Estimated by a model fitted to DFT

Q: What does surrogate HSE06 give for Be substituting for Si paired with interstitial C in β-Si3N4?
A: The binding energy associated with Be_Si(-1) + C_i(+2) → Be_Si–C_i(+1) is 3.82 eV.

Task: estimate the ML-predicted HSE06 result for Ge on Mo's site next to Re on Mo's site in bulk 2H-MoS2.
Answer: binding energy (positive if they attract) (Ge_Mo(-2) + Re_Mo(+1) → Ge_Mo–Re_Mo(-1)) 0.81 eV